1. FeNi6Sn (Fd-3m): ML-DFT (r2SCAN) ρ0λ product 13.6 ×10⁻¹⁶ Ω m²
2. C15H19N (P-1): ML-r²SCAN+rVV10 mh* (∥ c) 5.6 m₀
3. CuAlTeS (I2_12_12_1): ML-DFT (r2SCAN) estimated direct band gap deformation potential ∂Eg,dir/∂ln V -1.46 eV
4. Cs4Gd2H2I4BrF3 (P2_1): ML-r²SCAN+rVV10 separation between the lowest conduction band and the next one of the same spin 0.02 eV
5. C10F8CaCl2I2N2 (P-1): ML-DFT (r2SCAN) Eg (r2SCAN, no SOC) 3.01 eV
6. CuGaSeO(110) surface (Cc), from the bulk band edges: ML-DFT (r2SCAN) CBM depth below vacuum 4.48 eV
7. NbPt2 (Fd-3m): ML-DFT (r2SCAN) longitudinal elastic wave velocity (vl) 5.06 km s⁻¹
8. CuUO4 (P21/c): ML-DFT (r2SCAN) C13 96 GPa
9. Sr3Al2In2 (Pbcm): ML-DFT (r2SCAN) volume per atom 30.8 Å³/atom
10. Ca3Cd4Ga5Pd3 (P4/mmm): ML-DFT (r2SCAN) absorptive part of the interband relative permittivity at 0.75 eV 50.4
11. amorphous Si73B22Ni5: ML-DFT (r2SCAN) (remark: a learned potential made the glass) average CN 6.7
12. Sr2Mn2Ir8Be5SiAs4 (I4/mmm): ML-DFT (r2SCAN) net magnetization 0.000 μ_B/atom